At the ML-HSE06 level, Ge24H26N4O4 [P-1] shows an estimated electronic band gap of 1.72 eV.
According to an ML model of a dielectric-dependent hybrid+SOC, SrSn0.25Ti0.75O3/Ba0.5Sr0.5ZrO3 on KTaO3(001) (remark: this method failed a lab check) has a valence band offset Ev(SrSn0.25Ti0.75O3) − Ev(Ba0.5Sr0.5ZrO3) of 0.44 eV.
According to ML-HSE06, orthorhombic Cs1 K1 Se2 Zn1 [Imm2] has an estimated electronic band gap of 2.73 eV.
According to ML-r2SCAN, monoclinic K4 Mg1 Nb1 O10 Sc3 [Cm] has an estimated electronic band gap of 3.60 eV.
According to ML-r2SCAN, the (11-20) face of trigonal Hf2 Pt3 Ta1 [P-3m1] has a work function Φ of 4.23 eV.
At the ML-r2SCAN+rVV10 level, monoclinic As2 N1 Sr6 [P2/m] shows an unscreened plasma frequency of 1.32 eV.
According to ML-r2SCAN, orthorhombic Bi14 Co1 Fe3 Pt21 [Ibam] has an estimated electronic band gap of 0.00 eV.
At the ML-r2SCAN on a learned potential's paths level, iron hopping between interstitial positions in orthorhombic B2 Fe1 Mn3 [Fmm2] (path: the easiest) shows a barrier height for migration of 0.73 eV.